Estimates, from a fitted model

For each compound: ML-estimated atomic volume [Å³]; ML-estimated enthalpy of formation [eV/at.]; ML-estimated thermal conductivity [W/m·K]; ML-estimated hardness [HV]; ML-estimated Debye temperature [kelvins]
Ru0.82Ir0.18Se2, 17.66, -0.54, 5.9, 887, 361
CaNiAsO4F, 11.94, -2.3, 3.06, 497, 460
NaNi3O11P3, 10.90, -2.2, 3.85, 779, 599
C5H3NO5Cl2, 12.44, -0.46, 2.18, 153, 242
Cl4NO3Rb3Zn, 24.5, -1.5, 0.73, 62, 174
Ag5Ba2CeS6, 23.4, -1.2, 0.485, 168, 211
NbPd2Sb, 16.65, -0.52, 9.0, 353, 186
Cs4MnFe2Br12, 32.5, -1.4, 0.69, 108, 131
ClIO8Sb2Se, 16.74, -1.1, 1.61, 308, 232
F5H7N4TlZr, 10.72, -1.3, 1.08, 131, 252
Cu3Er2KS5, 20.0, -1.4, 1.28, 282, 286
Ba2CuH2O2S2, 17.59, -1.7, 1.60, 275, 255
CaBe2PH7O9, 8.75, -2.0, 1.49, 263, 542
HgC5Br2N2Cl2O6, 19.25, -0.55, 1.44, 161, 158
C6FeK2LiN6, 16.57, -0.19, 1.90, 219, 288
I10Lu6O26Si, 15.94, -1.9, 1.44, 484, 246